ScRh on AlGaSb2(001)
functional: ML-DFT (r2SCAN)
interface energy: 0.44 J/m²

ScTb2Ge2 [P4/mbm]
functional: ML-DFT (r2SCAN)
remark: 4f levels left out
estimated band gap: 0.00 eV

CoB2 [P6/mmm], (10-12) surface
functional: ML-DFT (r2SCAN)
surface energy: 1.96 J/m²

glassy Mg0.5Si0.39Ta0.11O1.56
functional: an ML model of a learned potential
density: 3.49 g/cm³